Estimated by a model fitted to DFT

ZrO2 [P21/c], Ge migration by the interstitial mechanism, monoclinic, charge -2 / ML-estimated r2SCAN / migration barrier: 1.93 eV
InGaZnO4 [P2/m], As on O's site next to Si on In's site, an ordered alloy / ML-HSE06 (remark: shallow levels aren't counted) / ε(6+/4+) − Ev: 0.56 eV
wurtzite BeO [P63mc], Cl on O's site next to Li on Be's site / surrogate HSE06 / Eb (positive means attraction) for (Cl_O–Li_Be)^2+ from Cl_O^1+ + Li_Be^1+: 1.49 eV
4H-SiC [P63mc], pair made of B substituting for Si and Sr substituting for Si (B_Si–Sr_Si) / ML-predicted HSE06 (remark: shallow levels aren't counted) / ε(0/1-) − Ev: 0.99 eV
SnO2 [P42/mnm], diffusion of the As_O-V_O complex, rutile, 1+ charge state / ML-r2SCAN / migration barrier: 2.54 eV
alpha-Al2O3 [R-3c], As on Al's site next to Si on Al's site / surrogate HSE06 / Eb (positive means attraction) for (As_Al–Si_Al)^2+ from As_Al^1+ + Si_Al^1+: -0.27 eV
zinc-blende AlAs, pair made of Te substituting for As and a Co interstitial (Te_As–Co_i) / ML-predicted HSE06 / Eb (positive means attraction) for neutral pair from neutral constituents: 0.15 eV
diamond cubic Si [Fd-3m], pair made of a Pd substitutional and a N interstitial (Pd_Si–N_i) / surrogate HSE06 (remark: shallow levels aren't counted) / ε(0/1-) − Ev: 0.75 eV
zinc-blende GaAs, pair made of Ca substituting for Ga and Cd substituting for Ga (Ca_Ga–Cd_Ga) / ML-estimated HSE06 / Eb (positive means attraction) for Fermi level in the middle of the gap: -0.35 eV
sinoite (Si2N2O), pair made of an O vacancy and a H interstitial (V_O–H_i) / ML-HSE06 (remark: shallow levels aren't counted) / ε(3+/1+) − Ev: 0.13 eV
wurtzite GaN, pair made of a N vacancy and a Li interstitial (V_N–Li_i) / ML-estimated HSE06 (remark: shallow levels aren't counted) / Ec − ε(2+/1+): 0.82 eV
GeO2 [P3121], interstitial Cr (Cr_i) diffusion, α-quartz, 1+ charge state / ML-r2SCAN / migration barrier: 0.24 eV